Compound; Space group; System; Method; Remark; Result
ScPd₃ contact on InGaAs₂(001); -; -; ML-r²SCAN; -; interfacial energy per unit area (γ_int) 0.45 J/m^2
WMn₂O₅; Pbca; missing W atom; ML-r2SCAN with HSE06 band edges; further charges may be stable; ε(0/−) − Ev 0.89 eV
MoPt₂Si₃ contact on SiGe(110); -; -; ML-r²SCAN; -; interfacial energy per unit area (γ_int) 0.81 J/m^2
Al7VCo7BiO18; P-6c2; (11-20) surface, from the bulk band edges; ML-r²SCAN; -; ionization energy 4.12 eV